Estimated by a model fitted to DFT

Task: estimate the ML-estimated HSE06 result for La on Al's site next to Na on Al's site in θ-Al2O3 [C2/m] (remark: shallow levels aren't counted).
Answer: (0/+) CTL above the VBM 0.73 eV

Task: estimate the ML-estimated HSE06 result for the barium-beryllium pair (Ba_Ge–Be_Si) in zinc-blende Si0.5Ge0.5 [F-43m] (chemically ordered alloy) (remark: shallow levels aren't counted).
Answer: (0/+) CTL above the VBM 0.17 eV

Task: estimate the ML-HSE06 result for the aluminum-manganese pair (Al_In–Mn_In) in ZnGaInO4 [P2/m] (chemically ordered alloy) (remark: shallow levels aren't counted).
Answer: (0/+) CTL above the VBM 0.94 eV

Q: What does ML-predicted HSE06 give for gold hopping between interstitial positions in 3C-SiC (q = -1)?
A: The migration barrier is 1.95 eV.

Task: estimate the ML-HSE06 result for the aluminum-indium pair (Al_Zr–In_Zr) in monoclinic ZrO2 [P21/c] (remark: shallow levels aren't counted).
Answer: (2-/0) CTL above the VBM 1.51 eV

Task: estimate the surrogate HSE06 result for the silver-arsenic pair (Ag_Ga–As_N) in GaN (remark: shallow levels aren't counted).
Answer: (2-/-) CTL above the VBM 2.2 eV

Task: estimate the surrogate HSE06 result for the beryllium-tin pair (Be_Hf–Sn_Hf) in monoclinic HfO2 [P21/c] (remark: shallow levels aren't counted).
Answer: (4-/2-) CTL above the VBM 4.74 eV

Q: What does ML-HSE06 give for the copper-gallium pair (Cu_i–Ga_i) in β-Ga2O3 [C2/m] (remark: shallow levels aren't counted)?
A: The (2+/4+) CTL above the VBM is 2.71 eV.

Task: estimate the ML-estimated HSE06 result for the nitrogen-beryllium pair (N_O–Be_i) in ZnO.
Answer: pair binding energy for N_O′ + Be_i•• ⇌ (N_O-Be_i)• (energy cost of separating the pair) 1.8 eV

Task: estimate the ML-predicted HSE06 result for Mo on Zn's site next to Y on Zn's site in zinc-blende ZnS [F-43m].
Answer: pair binding energy for E_F at midgap (energy cost of separating the pair) 0.06 eV

Task: estimate the ML-HSE06 result for the carbon-lithium pair (C_Si–Li_i) in α-quartz SiO2 [P3221] (remark: shallow levels aren't counted).
Answer: (2-/-) CTL above the VBM 7.55 eV

Task: estimate the ML-HSE06 result for interstitial C next to interstitial vanadium (V, which isn't a vacancy) in diamond cubic Si [Fd-3m].
Answer: pair binding energy for E_F at the VBM (energy cost of separating the pair) 1.32 eV

Task: estimate the ML-HSE06 result for Be on Zr's site next to Mo on Si's site in ZrSiO4 [I41/amd].
Answer: pair binding energy for Be_Zr′ + Mo_Si•• ⇌ (Be_Zr-Mo_Si)• (energy cost of separating the pair) 1.4 eV

Q: What does surrogate HSE06 give for As on N's site next to C on Si's site in beta-Si3N4 [P63/m]?
A: The pair binding energy for neutral pair from neutral constituents (energy cost of separating the pair) is 2.06 eV.

Task: estimate the estimated HSE06 result for the rhenium-tin pair (Re_Si–Sn_Si) in sinoite (Si2N2O).
Answer: pair binding energy for Re_Si′ + Sn_Si× ⇌ (Re_Si-Sn_Si)′ (energy cost of separating the pair) 0.47 eV

Q: What does ML-predicted HSE06 give for the rhenium-tungsten pair (Re_W–W_i) in 2H-WSe2 [P63/mmc]?
A: The pair binding energy for neutral pair from neutral constituents (energy cost of separating the pair) is 0.95 eV.

Task: estimate the ML-predicted r²SCAN result for Mg migration by the vacancy mechanism in TiSi2 [Fddd] (C54, on Si's site, paired with a vacancy of Si).
Answer: migration barrier 1.25 eV

Task: estimate the ML-predicted HSE06 result for the chromium-oxygen pair (Cr_i–O_i) in ordered Hf0.5Zr0.5O2 [Pc] (chemically ordered alloy).
Answer: pair binding energy for Cr_i••• + O_i× ⇌ (Cr_i-O_i)••• (energy cost of separating the pair) 0.4 eV

Task: estimate the estimated HSE06 result for silver hopping between interstitial positions in diamond-cubic C (q = +2).
Answer: migration barrier 2.02 eV

Q: What does ML-estimated HSE06 give for the carbon-nickel pair (C_N–Ni_i) in AlN?
A: The pair binding energy for C_N× + Ni_i• ⇌ (C_N-Ni_i)• (energy cost of separating the pair) is 1.75 eV.

Task: estimate the estimated r²SCAN result for S migration by the vacancy mechanism in ZnTe [F-43m] (zinc-blende, on Te's site, paired with a vacancy of Te, charge -2).
Answer: migration barrier 2.25 eV

Task: estimate the ML-estimated HSE06 result for the niobium-silicon pair (Nb_In–Si_P) in InP.
Answer: pair binding energy for Nb_In•• + Si_P′ ⇌ (Nb_In-Si_P)• (energy cost of separating the pair) 0.94 eV

Task: estimate the ML-HSE06 result for In on Al's site next to Mg on Al's site in rhombohedral LaAlO3 [R-3c] (remark: shallow levels aren't counted).
Answer: (+/2+) CTL above the VBM 0.13 eV

Task: estimate the estimated HSE06 result for diffusion of oxygen-site bromine via oxygen vacancies in MgO (q = +1).
Answer: migration barrier 4.76 eV